- Fe(SbO4)F (space group P4/mmm): ML-r2SCAN+U (remark: without LO-TO splitting) highest zone-center phonon frequency 791 cm⁻¹
- HfVF5 (space group I4/m): ML-HSE06 predicted band gap 2.52 eV